Output of a DFT surrogate for possibly hypothetical materials

Compound, Symmetry, Case, Method, Remark, Result
amorphous ZrO₂ covered by largely disordered Ti₃Pt, -, -, ML-r²SCAN, a learned potential made the glass, unrelaxed Wad 4.54 J m⁻²
MnNi3Sn2, P-3m1, -, "ML-r²SCAN, from the Fermi surface", -, ⟨ωp⟩ 5.09 eV
amorphous Ga₀.₈Nd₀.₂O₁.₅–3C-SiC interface, -, -, ML-r²SCAN with hybrid band edges, a learned potential made the glass; this method failed a lab check; 4f levels left out, conduction band step from 3C-SiC to Ga₀.₈Nd₀.₂O₁.₅ 0.74 eV
F4 O1 W1, No. 85, -, ML-r²SCAN, -, predicted bandgap energy 5.01 eV
AuGe(PO4)2, C2/m, (20-1) surface, ML-r²SCAN+rVV10, -, VBM depth below vacuum 7.84 eV
"a-SiO₂/(Ga,Th)Ox/a-HfO₂ (Ga:Th = 75:25 in the interlayer)", -, -, ML-r²SCAN, a learned potential made the glass; this method failed a lab check; the HfO2 is largely crystalline, ΔVth 0.017 V
Pb (111)/Ta-ended TaN (0001) (ε-TaN structure), -, -, ML-r²SCAN+rVV10, this method failed a lab check, ideal work of separation (W_sep) 3.08 J m⁻²
amorphous Zn69W17Ge14 oxide, -, -, ML-r²SCAN+rVV10, a learned potential made the glass, volumetric mass density 5.77 g/cm3
"amorphous ZrO₂ covered by crystalline Pt₃Zr, with 7 O/nm² at the interface", -, -, ML-r²SCAN, a learned potential made the glass; this method failed a lab check, effective work function of the metal on the dielectric 5.08 eV
a-TaBaTiGeOx (Ta:Ba:Ti:Ge = 56:26:11:7), -, -, ML-r²SCAN with HSE06's shift, a learned potential made the glass; this method failed a lab check, predicted Tauc gap energy ET 4.67 eV
"GaP₀.₅₆₂₅As₀.₄₃₇₅/Ga₀.₃₁₂₅Al₀.₆₈₇₅As interface, strained to InP (001)", -, -, ML-HSE06 + SOC, this method failed a lab check, conduction band step from GaAs₀.₄₃₇₅P₀.₅₆₂₅ to Al₀.₆₈₇₅Ga₀.₃₁₂₅As 0.25 eV
B2 Ge1 O5, No. 12, -, ML-r²SCAN, -, ΔEf -2.19 eV atom⁻¹
Pb (001)/HfSiO₄ (100) (zircon structure), -, -, ML-r²SCAN+rVV10 with HSE06 band edges, -, electron injection barrier 2.29 eV
Fe1 P1 Sb1 Sc1 Ti2(110) surface, No. 63, -, ML-r²SCAN, -, work function φ 3.55 eV
Al2 N4 O1 Si1 Th1, No. 140, -, ML-HSEsol, -, predicted bandgap energy 3.49 eV
Ba3GaN3HF, Pnma, at 300 K, ML-r²SCAN, -, κL (isotopically pure) 1.46 W/m-K
Pd3 Se2 Si2(10-14) surface, No. 166, -, ML-r²SCAN+rVV10, -, work function φ 5.00 eV
Cr1 Zr5(100) surface, No. 12, -, ML-r²SCAN, -, surface formation energy 1.64 J m⁻²
amorphous La46Si32Mg22 oxide, -, -, ML-HSE, a learned potential made the glass, predicted Eg including tail states 5.44 eV
HfCr3Fe5CoP7, P-4m2, -, ML-r²SCAN, -, predicted bandgap energy 0.00 eV
As2 Ge3 In2 Sn3, No. 44, -, ML-r²SCAN+rVV10, -, shear modulus of elasticity 32.1 GPa
tetragonal MgF₂ (100) on cubic SrTiO₃ (100), -, -, ML-r²SCAN+rVV10 with HSE06 band edges, -, valence band step from SrTiO₃ to MgF₂ -3.29 eV
"amorphous lanthanum silicon barium oxide (Si/(La+Si+Ba) = 0.15, Ba/(La+Si+Ba) = 0.09)", -, -, ML-r²SCAN+rVV10, a learned potential made the glass, volumetric mass density 5.77 g/cm3
In1 N1 Ta1, No. 36, "indium vacancy (V(In)) diffusion, path: the easiest", ML-r²SCAN on a learned potential's paths, -, migration barrier 0.44 eV
trigonal BaMg₂As₂ (0001) on tetragonal HfO₂ (101), -, -, ML-r²SCAN+rVV10 with HSE06 band edges, -, valence band step from HfO₂ to BaMg₂As₂ 3.75 eV
hexagonal Ta₂AlC (0001)/trigonal CaMg₂Sb₂ (0001) interface, -, -, ML-r²SCAN+rVV10 with HSE06 band edges, this method failed a lab check, electron injection barrier 0.15 eV
La (111)/N-ended TaN (10−12) (tungsten carbide structure), -, -, ML-r²SCAN+rVV10, this method failed a lab check, ideal work of separation (W_sep) 3.04 J m⁻²
Ag (001)/SnO₂ (100) (rutile structure), -, -, ML-r²SCAN+rVV10 with HSE06 band edges, -, electron injection barrier -0.58 eV
amorphous germanium silicon oxide (Ge₀.₆Si₀.₄O₂), -, -, ML-r²SCAN, a learned potential made the glass, ε(0) 4.79
amorphous HfO₂ covered by Rh₃Ta, -, -, ML-r²SCAN, a learned potential made the glass, unrelaxed Wad 2.14 J m⁻²
"amorphous SiO2/HfO2 with an oxide layer of 50% In and 50% Nb, at 10.9×10¹⁴ cations/cm²", -, -, ML-r²SCAN, a learned potential made the glass; this method failed a lab check; the HfO2 is largely crystalline, ΔVth -0.139 V
Sn impurity in Cu at T = 400 K, -, -, ML-r²SCAN, -, grain boundary segregation free energy -0.63 eV